Task: estimate the ML-r2SCAN+U result for Mn(OH)Br (space group C2/m).
Answer: predicted bandgap 3.38 eV

Task: estimate the ML-DFT-r2SCAN result for LiYSe2 (space group I-42d) (at 300 kelvin).
Answer: kL (no isotope scattering) 3.24 W/m·K

Q: What does ML-RPBE give for a (130) slab of Y7CuS5 (space group Cmcm)?
A: The RPBE adsorption energy of H is -0.78 eV.

Task: estimate the ML-r2SCAN with HSE06 band edges result for the Ga_Ta defect in AlTaO4 (space group I4_1md) (remark: further charges may be stable).
Answer: (0/-) thermodynamic transition level above the valence band edge 0.64 eV

Q: What does ML-DFT-r2SCAN give for Li4Dy2HfO8 (space group Cm) (at 300 kelvin)?
A: The kL (no isotope scattering) is 3.6 W/m·K.

Task: estimate the ML-r2SCAN+U result for LiMg6NiO8 (space group I4/mmm).
Answer: mh* 1.99 m_e

Q: What does ML-DFT-r2SCAN give for SrSi2Te4PbS4 (space group P1)?
A: The B0 is 19.3 GPa.

Task: estimate the ML-r2SCAN+rVV10 with HSE06 band edges result for the Re(0001)/monolayer α-In2Se3 (octahedral In down) junction (remark: this method failed a lab check).
Answer: n-type Schottky barrier -0.20 eV

Q: What does ML-DFT-r2SCAN give for 59.9SiO2-33.2TiO2-7Ta2O5 glass (mol%) (remark: a learned potential made the glass)?
A: The ΔEf is -2.94 eV/atom.

Q: What does ML-DFT-r2SCAN give for AlHf/amorphous ZrO2 (remark: a learned potential made the glass; this method failed a lab check)?
A: The effective work function (EWF) is 3.76 eV.

Task: estimate the ML-r2SCAN+U result for Ba2ZrMoO6 (space group P2_1/c).
Answer: mh* 4.4 m_e

Task: estimate the ML-RPBE result for the (121) surface of CaOs2B6 (space group Immm).
Answer: ΔE_CO* (RPBE) -1.78 eV